# Estimates from a network trained on simulations for possibly hypothetical materials (not simulated directly)

ML-r²SCAN+rVV10 with HSE06 band edges predicts that I41/a BaWO4(101) on Cmce P(010) has a valence-band offset (film minus the substrate) of -2.3 eV. ML-r²SCAN with hybrid band edges predicts that amorphous Ti0.8Ge0.2O2 on Ge7Sn (remark: a learned potential made the glass; this method failed a lab check) has a conduction-band offset (insulator minus the semiconductor) of 1.7 eV. ML-r²SCAN with HSE06 band edges predicts that B on C's site in Al4CO4 (Cmc21) (remark: further charges may be stable) has an acceptor ionization energy (0/−1) of 2.9 eV. ML-r2SCAN gives P and Rh on each other's sites in RhP3 (Im-3) (charge: 0) a site-exchange energy for two neighboring atoms of 4.7 eV. ML-r2SCAN predicts that an YIr contact to Si (110), with In segregation has an interfacial energy of 0.0 J m⁻². ML-r²SCAN with HSE06 band edges predicts that S vacancy in AgLiCdSiS4 (I-4) (in the growth that favours it most) (remark: further charges may be stable) has a ΔHf (EF = E_VBM + Eg/2) of 2.1 eV. ML-HSE06 predicts that Ba4AgAsSe3 (#194) has an estimated VBM–CBM gap of 1.3 eV. an ML model of the study of a defect (r²SCAN, against HSE06's band edges) gives an interstitial H atom in TaZnC2N5 (#4) (remark: further charges may be stable) a defect formation energy at mid-gap under the most favorable growth conditions of 0.4 eV. ML-r²SCAN with hybrid band edges gives the Si3Ge/a-Al0.7Hf0.3O1.65 interface (remark: a learned potential made the glass; this method failed a lab check) a conduction-band offset (insulator minus the semiconductor) of 1.9 eV. ML-HSE06 predicts that Li6Ba8Sr2NF23 (#1) has an estimated VBM–CBM gap of 3.6 eV. ML-HSE06 predicts that melt-quenched amorphous Y0.49Si0.46Ti0.05O1.191N0.376 (remark: a learned potential made the glass) has an estimated band gap Eg including band-tail states of 3.9 eV. ML-r2SCAN predicts that LaCoGa2 (Cmmm) has a Drude plasma frequency of 2.3 eV. ML-PBEsol predicts that a (103)-oriented surface of La5Ag4Al (#123) has an E_surf of 0.9 J m⁻². ML-r2SCAN predicts that ZnInF5 (#15) (remark: without LO-TO splitting) has a highest Γ-point phonon frequency of 588 cm-1. ML-HSE06 with spin–orbit coupling predicts that In0.125Al0.375Ga0.5As/In0.625Al0.375As0.875P0.125 on InP(001) (remark: this method failed a lab check) has a valence-band offset (first layer minus the second layer) of 0.2 eV. ML-r2SCAN gives a (11-1)-oriented surface of HfGeO (#14) a vacuum work function of 4.0 eV.